SrInAsSe (space group Imm2) (at T = 300 K) was studied in ML-r²SCAN+rVV10, where its % of heat-carrying phonon scattering from 4ph processes equals 14.2.

Within ML-r²SCAN, MgNiO2 (space group Pna2_1) (at T = 300 K) is found to have a % of heat-carrying phonon scattering from 4ph processes of 4.20.

Within ML-r²SCAN, Na4GeO4 (space group P-1) (at 300 K) is found to have a % of heat-carrying phonon scattering from 4ph processes of 9.6.

Within ML-r²SCAN, SmZrF7 (space group P2_1/c) (at T = 300 K) is found to have a % of heat-carrying phonon scattering from 4ph processes of 21.6.

Within ML-r²SCAN, DyScNb2O8 (space group Pnc2) (at T = 300 K) is found to have a % of heat-carrying phonon scattering from 4ph processes of 5.8.

Ba3Tm4Sc2Te12 (space group P31c) (at T = 300 K) was studied in ML-r²SCAN+rVV10, where its % of heat-carrying phonon scattering from 4ph processes equals 7.9.

Within ML-r²SCAN, MgMn3V4O8 (space group R32) (at T = 300 K) is found to have a % of heat-carrying phonon scattering from 4ph processes of 7.3.

Within ML-r²SCAN, hexagonal perovskite Ba5Nb4O15 (at T = 300 K) is found to have a % of heat-carrying phonon scattering from 4ph processes of 8.8.